Estimates for ideal, clean interfaces

ML-predicted r2SCAN+rVV10 gives MoB2(01-12) [R-3m] grown on ScRh3(111) [Pm-3m] a work per unit area to separate the interface into two free surfaces of 4.1 J/m2.